Machine-learning estimates for known or invented materials.

With ML-DFT-r2SCAN, we obtain for Ca3Ta6Si4O26 in P-62m a bandgap (r2SCAN, SOC not included) of 3.62 eV.